Output of a DFT surrogate for possibly hypothetical materials (not first-principles results)

Task: estimate the ML-r2SCAN meta-GGA result for amorphous Ca45Ir47B8 (remark: a learned potential made the glass).
Answer: energy of formation -0.29 eV per atom

Q: What does ML-r²SCAN+rVV10 give for amorphous Nb–P–Se (35 at.% Nb, 15 at.% P and 50 at.% Se) (remark: a learned potential made the glass)?
A: The energy of formation is -0.68 eV per atom.

Task: estimate the ML-r²SCAN+rVV10 result for amorphous Ni44Sr31Al25 oxide (remark: a learned potential made the glass).
Answer: energy of formation -2.55 eV per atom

Q: What does ML-r2SCAN meta-GGA give for amorphous Ca–Ta–P (29 at.% Ca, 14 at.% Ta and 57 at.% P) (remark: a learned potential made the glass)?
A: The energy of formation is -0.71 eV per atom.

Task: estimate the ML-r²SCAN+rVV10 result for amorphous boron lanthanum oxide (La/(B+La) = 0.18) (remark: a learned potential made the glass).
Answer: energy of formation -2.82 eV per atom

Task: estimate the ML-r²SCAN+rVV10 result for amorphous In0.68Mg0.18B0.09Sn0.05Ox (remark: a learned potential made the glass).
Answer: energy of formation -2.01 eV per atom

Task: estimate the ML-r²SCAN+rVV10 result for amorphous Zr0.43Ge0.24W0.23In0.1Ox (remark: a learned potential made the glass).
Answer: energy of formation -2.65 eV per atom

Q: What does ML-r²SCAN+rVV10 give for amorphous hafnium titanium zirconium oxide (Ti/(Hf+Ti+Zr) = 0.06, Zr/(Hf+Ti+Zr) = 0.05) (remark: a learned potential made the glass)?
A: The energy of formation is -3.71 eV per atom.

Q: What does ML-r²SCAN+rVV10 give for amorphous Cu81La19 oxide (remark: a learned potential made the glass)?
A: The energy of formation is -1.65 eV per atom.

Task: estimate the ML-r²SCAN+rVV10 result for amorphous Ge–Se–S (10 at.% Ge, 85 at.% Se and 5 at.% S) (remark: a learned potential made the glass).
Answer: energy of formation 0.01 eV per atom

Task: estimate the ML-r²SCAN+rVV10 result for amorphous Si49Al45B6 oxynitride with 54% N (remark: a learned potential made the glass).
Answer: energy of formation -1.97 eV per atom

Task: estimate the ML-r²SCAN+rVV10 result for amorphous Hf-Al-O-N (cation ratio Hf:Al = 53:47, N/(N+O) = 0.24) (remark: a learned potential made the glass).
Answer: energy of formation -2.99 eV per atom

Task: estimate the ML-r²SCAN+rVV10 result for amorphous In0.54Ga0.28Al0.14Zn0.04Ox (remark: a learned potential made the glass).
Answer: energy of formation -2.03 eV per atom

Q: What does ML-r²SCAN+rVV10 give for amorphous Ga-O-N (N/(N+O) = 0.08) (remark: a learned potential made the glass)?
A: The energy of formation is -1.88 eV per atom.

Q: What does ML-r²SCAN+rVV10 give for amorphous SiCNH (atomic ratio Si:C:N:H = 45:23:11:21, ρ = 2.508 g/cm³) (remark: a learned potential made the glass)?
A: The energy of formation is -0.10 eV per atom.

Task: estimate the ML-r²SCAN+rVV10 result for amorphous Te–S (46 at.% Te and 54 at.% S) (remark: a learned potential made the glass).
Answer: energy of formation 0.15 eV per atom

Task: estimate the ML-r²SCAN+rVV10 result for amorphous Zr57Hf36Ge7 oxide (remark: a learned potential made the glass).
Answer: energy of formation -3.56 eV per atom

Task: estimate the ML-r²SCAN+rVV10 result for amorphous Ni–B–H (8 at.% Ni, 57 at.% B and 35 at.% H, ρ = 1.746 g/cm³) (remark: a learned potential made the glass).
Answer: energy of formation 0.04 eV per atom

Q: What does ML-r²SCAN+rVV10 give for amorphous ZrSiHfOx (Zr:Si:Hf = 54:40:6) (remark: a learned potential made the glass)?
A: The energy of formation is -3.36 eV per atom.

Q: What does ML-r2SCAN meta-GGA give for amorphous B71P17Si12 (remark: a learned potential made the glass)?
A: The energy of formation is 0.04 eV per atom.

Q: What does ML-r²SCAN+rVV10 give for amorphous Sn0.5Mg0.31Al0.19Ox (remark: a learned potential made the glass)?
A: The energy of formation is -2.31 eV per atom.

Task: estimate the ML-r²SCAN+rVV10 result for amorphous B0.46La0.35P0.19Ox (remark: a learned potential made the glass).
Answer: energy of formation -3.05 eV per atom

Task: estimate the ML-r²SCAN+rVV10 result for amorphous Zr–Sb–Se (10 at.% Zr, 7 at.% Sb and 83 at.% Se) (remark: a learned potential made the glass).
Answer: energy of formation -0.21 eV per atom

Q: What does ML-r²SCAN+rVV10 give for amorphous Fe79Hf16La5 oxide (remark: a learned potential made the glass)?
A: The energy of formation is -2.50 eV per atom.

Q: What does ML-r²SCAN+rVV10 give for amorphous Sb–N (83 at.% Sb and 17 at.% N, ρ = 2.382 g/cm³) (remark: a learned potential made the glass)?
A: The energy of formation is 0.24 eV per atom.

Task: estimate the ML-r²SCAN+rVV10 result for amorphous Sb62Al30Ca8 oxynitride with 50% N (remark: a learned potential made the glass).
Answer: energy of formation -1.32 eV per atom

Task: estimate the ML-r²SCAN+rVV10 result for amorphous Zr0.34Al0.34La0.32Ox (remark: a learned potential made the glass).
Answer: energy of formation -3.57 eV per atom

Q: What does ML-r²SCAN+rVV10 give for amorphous Si-Li-O-N (cation ratio Si:Li = 87:13, N/(N+O) = 0.81) (remark: a learned potential made the glass)?
A: The energy of formation is -1.39 eV per atom.

Task: estimate the ML-r²SCAN+rVV10 result for iron-chromium glass (70 at.% Fe and 30 at.% Cr, ρ = 1.830 g/cm³) (remark: a learned potential made the glass).
Answer: energy of formation 0.38 eV per atom

Q: What does ML-r²SCAN+rVV10 give for amorphous Y0.5Si0.34Al0.16Ox (remark: a learned potential made the glass)?
A: The energy of formation is -3.48 eV per atom.

Task: estimate the ML-r²SCAN+rVV10 result for amorphous Sn0.72Zn0.17In0.07Si0.04Ox (remark: a learned potential made the glass).
Answer: energy of formation -1.77 eV per atom

Task: estimate the ML-r²SCAN+rVV10 result for amorphous Si54Hf46 oxide (remark: a learned potential made the glass).
Answer: energy of formation -3.26 eV per atom